ML estimates for known or invented materials (not simulated directly).

Task: estimate the ML-r2SCAN+rVV10 result for monoclinic ordered Na2BiSb0.5As0.5 (space group P2/m).
Answer: absorption of a small sphere in water (700 to 1350 nm) 4.3 μm²/μm³

Q: What does ML-r2SCAN give for Ca2CoAl4Ga2 (space group I4/mmm)?
A: The absorption of a small sphere in water (700 to 1350 nm) is 5.4 μm²/μm³.

Q: What does ML-r2SCAN give for hexagonal YFeIr2As2 (space group P6_3/mmc)?
A: The absorption of a small sphere in water (700 to 1350 nm) is 5.3 μm²/μm³.

Q: What does ML-r2SCAN give for monoclinic Hf8Rb2O (space group C2/m)?
A: The absorption of a small sphere in water (700 to 1350 nm) is 5.7 μm²/μm³.

Q: What does ML-r2SCAN give for Sr2Ir3RhGa4 (space group P-4m2)?
A: The absorption of a small sphere in water (700 to 1350 nm) is 4.8 μm²/μm³.

Task: estimate the ML-r2SCAN result for Mg3GeRu3Pt9 (space group Cmmm).
Answer: absorption of a small sphere in water (700 to 1350 nm) 3.2 μm²/μm³

Q: What does ML-r2SCAN give for Sr4Sc8NiIrPd5 (space group I4/m)?
A: The absorption of a small sphere in water (700 to 1350 nm) is 7.0 μm²/μm³.

Task: estimate the ML-r2SCAN result for orthorhombic Ag4Cu8Ru (space group Pmm2).
Answer: absorption of a small sphere in water (700 to 1350 nm) 3.1 μm²/μm³

Q: What does ML-r2SCAN give for tetragonal HfRhCuV (space group I-4m2)?
A: The absorption of a small sphere in water (700 to 1350 nm) is 4.3 μm²/μm³.

Task: estimate the ML-r2SCAN result for Mg9Ga5Fe4Co13 (space group F-43m).
Answer: absorption of a small sphere in water (700 to 1350 nm) 4.7 μm²/μm³

Q: What does ML-r2SCAN give for orthorhombic ScPtAl4 (space group Cmcm)?
A: The absorption of a small sphere in water (700 to 1350 nm) is 4.3 μm²/μm³.

Q: What does ML-r2SCAN+rVV10 give for VNi5Hg8As8P15 (space group F-43m)?
A: The absorption of a small sphere in water (700 to 1350 nm) is 4.1 μm²/μm³.

Task: estimate the ML-r2SCAN result for Ca3Ni4In7 (space group C2/m).
Answer: absorption of a small sphere in water (700 to 1350 nm) 4.4 μm²/μm³

Task: estimate the ML-r2SCAN result for orthorhombic Hf2Ti3In3 (space group Immm).
Answer: absorption of a small sphere in water (700 to 1350 nm) 4.5 μm²/μm³

Task: estimate the ML-r2SCAN result for orthorhombic Ba14Ti9Si2Ni21Pd (space group Pmc2_1).
Answer: absorption of a small sphere in water (700 to 1350 nm) 5.6 μm²/μm³

Task: estimate the ML-r2SCAN result for LaZr2Y (space group P4/mmm).
Answer: absorption of a small sphere in water (700 to 1350 nm) 4.0 μm²/μm³

Q: What does ML-r2SCAN give for hexagonal Pt2V3Si (space group P6_3/mmc)?
A: The absorption of a small sphere in water (700 to 1350 nm) is 3.8 μm²/μm³.

Task: estimate the ML-r2SCAN result for tetragonal S4InGe6 (space group I-42m).
Answer: absorption of a small sphere in water (700 to 1350 nm) 4.7 μm²/μm³

Task: estimate the ML-r2SCAN result for hexagonal Nb6GeO2 (space group P-62m).
Answer: absorption of a small sphere in water (700 to 1350 nm) 3.7 μm²/μm³

Q: What does ML-r2SCAN give for cubic La12Pd6Al (space group Im-3)?
A: The absorption of a small sphere in water (700 to 1350 nm) is 4.6 μm²/μm³.

Q: What does ML-r2SCAN give for La6FeTl2 (space group C2/m)?
A: The absorption of a small sphere in water (700 to 1350 nm) is 4.8 μm²/μm³.

Task: estimate the ML-r2SCAN result for Mg4GaSi3 (space group Pmm2).
Answer: absorption of a small sphere in water (700 to 1350 nm) 7.7 μm²/μm³

Task: estimate the ML-r2SCAN result for WRhCuIn (space group I-4m2).
Answer: absorption of a small sphere in water (700 to 1350 nm) 4.0 μm²/μm³

Task: estimate the ML-r2SCAN result for hexagonal Y3ZnGa3Ba2 (space group P-62m).
Answer: absorption of a small sphere in water (700 to 1350 nm) 5.2 μm²/μm³

Q: What does ML-r2SCAN give for orthorhombic Nd2Pt5Sn (space group Cmcm)?
A: The absorption of a small sphere in water (700 to 1350 nm) is 4.9 μm²/μm³.

Q: What does ML-r2SCAN+rVV10 give for monoclinic Ce5CTe5 (space group C2/m)?
A: The absorption of a small sphere in water (700 to 1350 nm) is 3.9 μm²/μm³.

Task: estimate the ML-r2SCAN result for tetragonal SrGe2Si2 (space group I4/mmm).
Answer: absorption of a small sphere in water (700 to 1350 nm) 4.4 μm²/μm³

Task: estimate the ML-r2SCAN result for Ta2InC (space group P63/mmc).
Answer: absorption of a small sphere in water (700 to 1350 nm) 5.9 μm²/μm³

Q: What does ML-r2SCAN give for tetragonal ScInGe (space group I4/mmm)?
A: The absorption of a small sphere in water (700 to 1350 nm) is 4.7 μm²/μm³.

Q: What does ML-r2SCAN give for monoclinic Ba2CuGe2 (space group C2/m)?
A: The absorption of a small sphere in water (700 to 1350 nm) is 6.4 μm²/μm³.

Q: What does ML-r2SCAN give for IrW2Pd (space group P4/mmm)?
A: The absorption of a small sphere in water (700 to 1350 nm) is 3.5 μm²/μm³.

Q: What does ML-r2SCAN give for monoclinic Ba4HfMg7Ag8 (space group C2/m)?
A: The absorption of a small sphere in water (700 to 1350 nm) is 4.8 μm²/μm³.